* amorphous Al oxynitride with 40% N: ML-r2SCAN (remark: a learned potential made the glass) form. energy -2.29 eV per atom